* ScNi2Pd2 in C2/m: ML-r²SCAN predicted electronic band gap 0.00 eV
* monoclinic Hf$_2$Ti$_4$In$_2$BN$_3$ in C2/c: ML-r²SCAN predicted electronic band gap 0.00 eV
* monoclinic MnP$_4$O$_{12}$ in P2$_1$/c: ML-r2SCAN+U electron effective mass m* 9.5 m0
* rhombohedral sodium lutetium magnesium phosphide (Na$_4$LuMgP$_3$) in R3m: ML-r2SCAN+rVV10 shear modulus μ 24.7 GPa
* 4H-SiC channel with a B$_2$Ca$_2$O$_5$ dielectric: ML-r2SCAN with hybrid band edges (remark: a learned potential made the glass; this method failed a lab check) electron barrier height 1.02 eV
* In$_{0.75}$Ga$_{0.25}$As$_{0.8125}$Sb$_{0.1875}$/In$_{0.375}$Al$_{0.625}$As$_{0.5}$Sb$_{0.5}$ heterostructure grown on GaSb(001): ML-HSE06 + spin-orbit coupling (remark: this method failed a lab check) valence band lineup (In$_{0.75}$Ga$_{0.25}$As$_{0.8125}$Sb$_{0.1875}$ measured from In$_{0.375}$Al$_{0.625}$As$_{0.5}$Sb$_{0.5}$) 0.10 eV
* orthorhombic AuAsS in Pca2$_1$, Si replacing S (Si$_{\mathrm{S}}$): ML-r2SCAN+rVV10 with HSE06 band edges (remark: further charges may be stable) (-1/0) level relative to the valence band maximum 0.48 eV
* trigonal Mg$_3$BiAs$_2$P in P3m1: ML-r2SCAN+rVV10 E$_f$ -0.50 eV/atom